Estimates, from a fitted model

For each compound: ML-estimated band gap [electronvolts]; ML-estimated compression modulus [GPa]
In₀.₉Ga₀.₂As₀.₈P₀.₁: 0.61 61
Cs2Sn2Br3Cl2.98In0.02: 2.14 18.5
Cs2PtN0.24I5.76O18: 2.45 26.9
GdMnI₃: 2.76 20.0
BiOCl0.08Br0.92: 2.75 43.6
ScTaO₄: 5.13 195
Ba5Ge2N6: 1.86 69
Tl2GeS3: 2.09 20.7
La₂SnSe₅: 0.77 66
CuGeIrSe₄: 0.75 71
Na₂YTa₅O₁₅: 4.12 150
Mn₄CeP₁₂: 0.12 130
Zn2SnS4 (Pnma): 2.44 45.2
Cs₂ZnSe₂: 3.50 18.6
Sc₂Fe₂N₂O₉: 2.10 98
Nb₁₁(FeO₆)₅: 1.39 160
TaAg₃Se₄: 2.26 21.6
SmCdGeS₄: 2.54 55
Li2Ti3O7: 3.59 122
SrLu2CuO5: 2.29 144
MgP: 1.41 62
CdH₂Ga₂ClN₃: 3.06 58
Cs₂K₂NbAg₅S₇: 2.16 25.5
Cs₅BiS₃I₂: 2.49 13.4
LaK(PSe3)2: 2.39 27.3
Ba₂Sr₂B₄O₁₀ (#14): 5.39 66
Cs₂LiLuCl₆: 7.79 23.7
GaI₄Rb (#14): 3.04 10.3
Cl₃O₂SbSn₂: 2.73 23.0
La₃LiS₀.₀₅Cl₂O₃.₉₅: 5.37 77
GaGeAsS: 1.40 36.6
CuCrGe₀.₄Cd₀.₆S₄: 1.12 85